Zr5Pb3 on SiGe(001)
functional: ML-r2SCAN with HSE06 band edges
remark: this method failed a lab check
hole barrier: 0.51 eV